ML-r²SCAN+rVV10 predicts that the Sr (001)–Ga-terminated 211 MAX-type Ti$_2$GaC (0001) interface (remark: this method failed a lab check) has a work of separation (WoS) of 1.63 J/m².

ML-r²SCAN+rVV10 predicts that the Bi (0001)–pseudobrookite-type Ta$_3$N$_5$ (110) interface (remark: this method failed a lab check) has a work of separation (WoS) of 0.49 J/m².

ML-r²SCAN+rVV10 predicts that the Hf (0001)–orthorhombic perovskite-type NaTaO$_3$ (010) interface (remark: this method failed a lab check) has a work of separation (WoS) of 1.32 J/m².

ML-r²SCAN+rVV10 gives the Ir (001)–B-terminated aluminium diboride-type NbB$_2$ (0001) interface (remark: this method failed a lab check) a work of separation (WoS) of 5.23 J/m².

ML-r²SCAN+rVV10 gives the CuZn (110)–monoclinic tungsten trioxide-type WO$_3$ (010) interface (remark: this method failed a lab check) a work of separation (WoS) of 0.67 J/m².

ML-r²SCAN+rVV10 predicts that the Be (0001)–fluorite-type CaF$_2$ (111) interface (remark: this method failed a lab check) has a work of separation (WoS) of 0.37 J/m².

ML-r²SCAN+rVV10 gives Co(0001) on RuO2(110) (rutile structure) (remark: this method failed a lab check) a work of separation (WoS) of 2.59 J/m².

ML-r²SCAN+rVV10 gives Pt3Sn(111) on LiCl(001) (rock salt structure) (remark: this method failed a lab check) a work of separation (WoS) of 0.41 J/m².

ML-r²SCAN+rVV10 gives Cd(0001) on MoC(10−10) (tungsten carbide structure) (remark: this method failed a lab check) a work of separation (WoS) of 1.70 J/m².

ML-r²SCAN+rVV10 predicts that the Ga (010)–Ti-terminated aluminium diboride-type TiB$_2$ (0001) interface (remark: this method failed a lab check) has a work of separation (WoS) of 3.80 J/m².

ML-r²SCAN+rVV10 gives the TiN (001)–TiSi$_2$ (010) (C54 type) interface (remark: this method failed a lab check) a work of separation (WoS) of 1.68 J/m².

ML-r²SCAN+rVV10 gives Ca(001) on Y2O3(110) (bixbyite structure) (remark: this method failed a lab check) a work of separation (WoS) of 1.05 J/m².